Values estimated by a neural network for real and hypothetical materials

[ML-r²SCAN] Mn4CoPd3 [Amm2], (015) surface: specific surface energy = 1.71 J m⁻²
[ML-r²SCAN+rVV10] RuAl(110) on CaZrO3(001) (orthorhombic perovskite structure) (remark: this method failed a lab check): ideal work of separation = 1.54 J m⁻²
[ML-r²SCAN+rVV10 with HSE06 band edges] hexagonal zirconium(0001)/monoclinic hafnium trisulfide (001) interface, fit 2 (remark: this method failed a lab check): n-type SBH = -0.04 eV
[ML-r²SCAN] orthorhombic InGe₂ [Pnma, No. 62]: bulk modulus B = 53 GPa
[ML-r²SCAN] WCoCuGa [F-43m]: predicted band gap Eg = 0.00 eV
[ML-r²SCAN+rVV10] trigonal lanthanum oxide (01-11) with a cubic platinum(100) overlayer (remark: this method failed a lab check): ideal work of separation = 1.59 J m⁻²
[ML-r²SCAN] orthorhombic Co₇Ge₂ [Cmcm, No. 63]: shear modulus G = 68 GPa
[ML-HSE] tetragonal ordered AlAs₀.₅P₀.₅ [P-4m2, No. 115], P_Al defect (remark: further charges may be stable): E(+/0) - E_VBM = 1.38 eV
[ML-r²SCAN] Sc2SnO5 [P21/c]: shear modulus G = 73 GPa
[ML-r²SCAN+rVV10] amorphous Se72Al28 oxide (remark: a learned potential made the glass): elastic modulus (E) = 44.4 GPa
[ML-r²SCAN+D4] monoclinic Mo₅Y₂P₇ [P2₁, No. 4]: E_f = -0.93 eV atom⁻¹
[an ML model of a dielectric-dependent hybrid with spin–orbit coupling] β-In₀.₅Al₁.₅O₃/β-Ga₂O₃ heterojunction, pseudomorphic on β-AlIn₀.₂₅Ga₀.₇₅O₃(010) (remark: this method failed a lab check): ΔEv (first layer relative to the second layer) = -0.22 eV
[ML-r²SCAN] monoclinic Au₃PtYF₁₄ [Cc, No. 9]: shear modulus G = 12.4 GPa
[ML-r²SCAN] Ga7Ge2Te3Pd6C6 [C2/c]: bulk modulus B = 91 GPa
[ML-r²SCAN] PtGa2 on GaP(110): interfacial energy σ = 1.01 J m⁻²
[ML-HSE06 with spin–orbit coupling] Ge₀.₁₈₇₅Si₀.₈₁₂₅/Ge₀.₆₅₆₂₅Si₀.₃₄₃₇₅ heterojunction, pseudomorphic on ZnS₀.₀₆₂₅Se₀.₈₁₂₅Te₀.₁₂₅(110) (remark: this method failed a lab check): ΔEc (second layer relative to the first layer) = 0.29 eV
[ML-r²SCAN] MoRu on amorphous Al2O3 (remark: a learned potential made the glass; this method failed a lab check): EWF = 4.17 eV
[ML-r²SCAN] cubic NbBiK₂O₆ [Fm-3m, No. 225]: predicted band gap Eg = 1.16 eV
[ML-HSE] Lu2WO6 [P212121], Cl on O's site (remark: further charges may be stable): E(+/0) - E_VBM = 3.95 eV
[ML-HSE06 with spin–orbit coupling] In0.5Ga0.5As0.4375P0.5625/In0.8125Ga0.1875As0.1875P0.8125 on GaAs(001) (remark: this method failed a lab check): ΔEv (first layer relative to the second layer) = 0.06 eV
[ML-r²SCAN with hybrid band edges] gallium phosphide covered by amorphous Mg₀.₉P₀.₁O₁.₁₅ (remark: a learned potential made the glass; this method failed a lab check): electron tunneling barrier = 1.42 eV
[ML-r²SCAN] SnS3 [P-421m], (210) surface: ionization potential (IP) = 5.73 eV
[ML-r²SCAN with HSE06's shift] amorphous germanium hafnium boron lanthanum oxynitride (Ge₀.₄₅Hf₀.₂₇B₀.₁₅La₀.₁₃O₀.₈₉₂N₀.₆₄₆) (remark: a learned potential made the glass; this method failed a lab check): predicted Tauc optical gap = 3.70 eV
[ML-r²SCAN] AgAuGa [P-6m2]: Drude plasma energy ħΩ_p = 7.49 eV